Estimated by a model fitted to DFT

## zinc-blende GaAs, nearest-neighbor pair of C substituting for Ga and Al on the Ga site
ML-HSE06 results
binding energy for E_F pinned at the valence band's top: 0.02 eV

## α-quartz SiO2 (P3221), one Li atom in place of a host Si atom directly beside the As-on-Si substitution
surrogate HSE06 results
binding energy with pair and constituents neutral: 4.37 eV

## monoclinic ZrO2 (P21/c), As_Zr-Si_Zr pair
ML-estimated HSE06 results
binding energy (positive if they attract) (Fermi level at mid-gap): 0.66 eV

## HfSiO4 (I41/amd), vacancy of Hf next to a vacancy of Hf
ML-HSE06 results
neutral binding energy: 1.8 eV

## 4H-SiC (P63mc), 1NN complex of Ga at a site normally held by Si with a single Zn atom replacing Si
ML-HSE06 results
Fermi-level-dependent binding energy at the valence band's top: 0.22 eV

## CuAu-I ordered InGaAs2 (P-4m2), Be_Ga-Br_As pair, an ordered alloy
surrogate HSE06 results
fixed-charge binding energy (q = +1): 0.78 eV

## β-Ga2O3, Ge occupying one Ga site adjacent to one Re atom in place of a host Ga atom
ML-estimated HSE06 results
binding energy of the +2 complex: -0.36 eV

## bulk 2H-MoS2, complex of Li at an interstitial site and an interstitial K atom at nearest-neighbour separation
ML-HSE06 results
binding energy (positive if they attract) (Fermi level at the conduction band's bottom): -0.32 eV

## rutile SnO2, Al_Sn substitutional defect directly beside substitutional Cu on the Sn site
ML-estimated HSE06 results
binding energy (attraction positive) for Al_Sn(0) + Cu_Sn(+1) → Al_Sn–Cu_Sn(+1): 0.84 eV

## bixbyite In2O3 (Ia-3), S on O's site next to a vacancy of O
ML-estimated HSE06 results
binding energy (positive if they attract) (S_O(0) + v_O(+2) → S_O–v_O(+2)): 0.54 eV

## monoclinic HfO2 (P21/c), Nb_Hf-F_i pair
surrogate HSE06 results
neutral complex dissociation energy: 2.83 eV

## wurtzite AlN, molybdenum atom occupying an aluminum site paired with an extra, interstitial nitrogen atom
ML-HSE06 results
binding energy of the complex formed via Mo_Al(+1) + N_i(0) → Mo_Al–N_i(+1): 1.92 eV

## α-Al2O3, substitutional La on the Al sublattice next to Se substituting for O
ML-estimated HSE06 results
complex binding energy for total charge +1: 0.79 eV

## germanium, Mo on the Ge site paired with Sb at a Ge site
ML-HSE06 results
binding energy (Fermi level at the conduction band's bottom): 0.33 eV

## cubic ZnTe, single Cu interstitial immediately neighbouring the Sn-on-Zn substitution
ML-HSE06 results
binding energy (positive if they attract) (Sn_Zn(+2) + Cu_i(+1) → Sn_Zn–Cu_i(+3)): -0.6 eV

## Hf0.5Zr0.5O2 in hafnia's polar orthorhombic form, with Hf and Zr in alternate (001) planes, nearest-neighbour configuration of Sr at a site normally held by Hf and a single Zn atom replacing Zr
surrogate HSE06 results
binding energy (positive if they attract) (Sr_Hf(-2) + Zn_Zr(-2) → Sr_Hf–Zn_Zr(-4)): -0.33 eV

## diamond cubic Si (Fd-3m), Te on Si's site next to vanadium (V, which isn't a vacancy) on Si's site
ML-predicted HSE06 results
binding energy (positive if they attract) (Te_Si(+1) + vanadium_Si(0) → Te_Si–vanadium_Si(+1)): 1.53 eV

## α-SnO, nearest-neighbor pair of interstitial H and Cl on the O site
ML-predicted HSE06 results
binding energy (positive if they attract) (between neutral defects): -0.11 eV

## hexagonal La2O3 (P-3m1), F_O-Ni_i complex
ML-estimated HSE06 results
pair binding energy for a Fermi level at mid-gap: -0.08 eV

## crystalline InGaZnO4, with Ga and Zn ordered in rows, La substituting for In with substitutional Zn on the Ga site as its nearest neighbour
surrogate HSE06 results
pair binding energy at total charge 0: 0.11 eV

## rutile GeO2 (P42/mnm), H_i-N_i complex
ML-estimated HSE06 results
energy released by the reaction H_i(+1) + N_i(0) → H_i–N_i(+1): 0.75 eV

## wurtzite GaN (P63mc), Si_Ga substitutional defect paired with one Cl atom in an interstitial position at nearest-neighbour distance
surrogate HSE06 results
neutral complex dissociation energy: 1.27 eV

## BN (F-43m), nearest-neighbour pair of Zr substituting for B and the N vacancy
estimated HSE06 results
E_B (neutral): 5.55 eV

## bixbyite Sc2O3, As_O substitutional defect adjacent to a single K interstitial
surrogate HSE06 results
charge-conserving binding energy for As_O(-1) + K_i(+1) → As_O–K_i(0): 0.58 eV

## β-Si3N4, K at a site normally held by Si directly beside Zn occupying one Si site
surrogate HSE06 results
binding energy of the -2 complex: 0.68 eV

## antiferrodistortive SrTiO3, complex of Ge occupying one Sr site and a single Mg atom replacing Ti at nearest-neighbour separation
surrogate HSE06 results
complex binding energy for total charge -2: 0.15 eV

## wurtzite ZnO, Li on Zn's site next to interstitial K
ML-HSE06 results
charge-conserving binding energy for Li_Zn(-1) + K_i(+1) → Li_Zn–K_i(0): 0.85 eV

## zinc-blende CdTe (F-43m), 1NN complex of the Sc_Cd substitutional defect with O substituting for Te
estimated HSE06 results
binding energy (positive if they attract) (between neutral defects): 0.21 eV

## diamond (C), Sc on the C sublattice immediately neighbouring In at a site normally held by C
surrogate HSE06 results
stabilization energy of the pair in In_C(0) + Sc_C(0) → In_C–Sc_C(0): 4.86 eV

## ceria (CeO2) (Fm-3m), Zr on Ce's site next to interstitial Ni
estimated HSE06 results
binding energy (positive if they attract) (Zr_Ce(+1) + Ni_i(+3) → Zr_Ce–Ni_i(+4)): 0.69 eV

## zinc-blende InP, C atom occupying a P site next to interstitial C
ML-predicted HSE06 results
binding energy (positive if they attract) (between neutral defects): 2.28 eV

## anatase TiO2, extra, interstitial lithium atom beside a Ga_Ti substitution
ML-estimated HSE06 results
binding energy in the neutral charge state: 3.2 eV